A machine-learned model estimated all of the following values to approximate the stated functional; they are not calculations or measurements. Some random noise has been added.

Checked the estimated r²SCAN segregation energy per dopant atom for B substituting for Ge where Lu5Si3 meets germanium(001) (remark: an idealized interface) and got -0.4 eV.
Density functional theory with estimated r²SCAN puts the dopant segregation energy (positive if the dopant prefers the semiconductor interior to every interface site) for the Sb-on-Ge substitution at the interface of a-PrYO3 on germanium(001) (remark: an idealized interface; a learned potential made the glass) at about -0.4 eV.
Question: For the Al interstitial at the interface of alpha-FeSi2 on SiGe(001) (remark: an idealized interface), what is the solute segregation energy (energy with the dopant at its preferred interface site less that with it in the semiconductor) in estimated r²SCAN? Answer: about -2.65 eV.
The segregation energy (energy change on moving the dopant from inside the semiconductor to its most stable interface site) for a single S atom replacing Si in the interfacial region of a-Lu0.8Ti0.2O1.6/silicon(001) (remark: an idealized interface; a learned potential made the glass), according to estimated r²SCAN, is -1.6 eV.
Next is interstitial Pd sitting between the a-In0.9P0.1O1.6 film and the silicon(001) surface (remark: an idealized interface; a learned potential made the glass), where estimated r²SCAN puts the interfacial segregation energy at -0.8 eV.
The predicted bulk-to-interface segregation energy for an interstitial Co atom located at the germanium(110)/hafnium monosilicide boundary (remark: an idealized interface), using estimated r²SCAN, is -2.6 eV.
Estimated r²SCAN puts the interfacial segregation energy for substitutional Se at the buried interface of molybdenum (bcc)-covered germanium(110) (remark: an idealized interface) at about -2.9 eV.
The segregation energy per dopant atom that estimated r²SCAN assigns to an interstitial Ni atom at the interface between barium monogermanide and silicon(111) (remark: an idealized interface) is about -1.0 eV.
We report the estimated r²SCAN segregation energy (energy change on moving the dopant from inside the semiconductor to its most stable interface site) for the Ag3Sb (relaxed from COD 1510041)/silicon(111) interface with the N_i defect (remark: an idealized interface) as -1.7 eV.
If estimated r²SCAN is used for a single N atom replacing Si at an interface site in the AuGa/SiGe(110) stack (remark: an idealized interface), the resulting segregation energy (minimum dopant energy over interface sites minus its energy within the semiconductor) is -2.0 eV.
Based on estimated r²SCAN, the segregation energy (best interface site versus semiconductor bulk, negative values favour pile-up) for the C_i defect at the scandium monosilicide/silicon(111) interface (remark: an idealized interface) is estimated at -3.3 eV.
What does estimated r²SCAN give for the segregation energy of a single Al atom replacing Si where a-Y0.8Ta0.2O1.7 meets SiGe3(001) (remark: an idealized interface; a learned potential made the glass)? -0.2 eV.
Q: What is the estimated r²SCAN interface segregation energy (lowest-energy interface site minus semiconductor bulk site) for the Pd interstitial at the plane of contact between barium monogermanide and silicon(111) (remark: an idealized interface)? A: -1.7 eV.
Estimated r²SCAN segregation energy (dopant energy at the best interface site minus that inside the semiconductor) for a single Ga atom replacing Si in the interfacial region of yttrium antimonide (rock salt)/silicon(111) (remark: an idealized interface): about -0.8 eV.
With exchange and correlation described by estimated r²SCAN, the interface segregation energy for the Sn_Si substitutional defect in the interfacial region of Pt3Sn/silicon(001) (remark: an idealized interface) is -0.04 eV.
